Estimated by a model fitted to DFT

ML-r2SCAN predicts that diffusion of Ti-site I via Ti vacancies in C54 titanium disilicide has a migration barrier of 4.07 eV.
surrogate r2SCAN predicts that S migration by the vacancy mechanism in Sc2O3 [Ia-3] (bixbyite, on O's site, paired with a vacancy of O, charge +2) has a migration barrier of 2.06 eV.
ML-predicted HSE06 gives Y migration by the vacancy mechanism in HfO2 [P21/c] (monoclinic, on Hf's site, paired with a vacancy of Hf, charge -5) a migration barrier of 2.79 eV.
ML-r2SCAN predicts that O_i migration in 3C-silicon carbide (doubly positive) has a migration barrier of 3.25 eV.
ML-predicted r2SCAN gives diffusion of O-site Cl via O vacancies in wurtzite beryllium oxide (singly positive) a migration barrier of 5.05 eV.
estimated r2SCAN predicts that diffusion of C-site Ag via C vacancies in rocksalt titanium carbide has a migration barrier of 5.25 eV.
ML-r2SCAN gives P_i migration in zincblende zinc telluride (singly positive) a migration barrier of 0.49 eV.
ML-r2SCAN predicts that diffusion of O-site Se via O vacancies in zircon-type hafnium silicate (doubly negative) has a migration barrier of 4.48 eV.
ML-estimated r2SCAN gives W_i migration in ordered zincblende In0.5Ga0.5As (triply positive) a migration barrier of 1.23 eV.
ML-r2SCAN predicts that As_i migration in diamond-cubic carbon (singly positive) has a migration barrier of 4.57 eV.
ML-predicted HSE06 predicts that diffusion of O-site C via O vacancies in rutile germanium dioxide (net charge 0) has a migration barrier of 2.92 eV.
ML-estimated r2SCAN predicts that diffusion of In-site Sr via In vacancies in zincblende indium phosphide (net charge -4) has a migration barrier of 2 eV.
ML-predicted r2SCAN gives diffusion of Se-site P via Se vacancies in zincblende zinc selenide (singly negative) a migration barrier of 2.28 eV.
ML-predicted r2SCAN gives Au_i migration in β-gallium oxide (singly negative) a migration barrier of 0.85 eV.
estimated r2SCAN predicts that diffusion of O-site C via O vacancies in hexagonal lanthanum oxide (doubly positive) has a migration barrier of 1.11 eV.
surrogate r2SCAN predicts that Re_i migration in θ-alumina (singly positive) has a migration barrier of 1.07 eV.
estimated HSE06 predicts that La_i migration in tetragonal zirconia (triply positive) has a migration barrier of 2.43 eV.
ML-predicted r2SCAN predicts that K_i migration in cuprite cuprous oxide (singly positive) has a migration barrier of 0.24 eV.
ML-estimated r2SCAN predicts that Ta migration by the vacancy mechanism in BAs [F-43m] (zinc-blende, on B's site, paired with a vacancy of B, charge -2) has a migration barrier of 3.45 eV.
estimated r2SCAN gives He_i migration in β-silicon nitride (doubly positive) a migration barrier of 0.31 eV.
ML-predicted r2SCAN gives diffusion of Ge-site Ni via Ge vacancies in diamond-cubic germanium (singly positive) a migration barrier of 0.95 eV.
estimated r2SCAN gives diffusion of Zn-site Ti via Zn vacancies in zincblende zinc sulfide (singly negative) a migration barrier of 1.52 eV.
surrogate r2SCAN gives diffusion of Nb-site Hf via Nb vacancies in bcc niobium a migration barrier of 1.07 eV.
surrogate r2SCAN predicts that Se_i migration in rhombohedral lanthanum aluminate (doubly positive) has a migration barrier of 1.6 eV.